Estimates, from a fitted model

# ML-estimated melting temperature T_m [K]; ML-estimated thermal conductivity [W m⁻¹ K⁻¹]; ML-estimated Debye temperature [K]; ML-estimated Young modulus [GPa]
AgH3F4: 358 1.2 200 16.3
Sn0.97Mg0.03: 510 32 190 48.6
EuNaO4Si: 1609 4.5 420 122
Ta5Sb6: 1754 5.4 250 152
gadolinium oxyorthosilicate (Gd2SiO5): 2216 2.7 410 147
PtBr2: 677 3.8 120 22.6
NaH4F5: 314 2.6 300 21.0
In2Ru: 1379 4.3 310 160